Predictions of a model fitted to DFT:

Calculations on intermetallic Ti2Pt2In in P4/mbm with ML-r²SCAN yield a resistivity–mean free path product (ρλ) of 15.5 ×10⁻¹⁶ Ω m².

Calculations on CuBa2P2O8 in P-1 with ML-r2SCAN+U yield a logarithmic volume derivative of the magnetic moment of 0.04.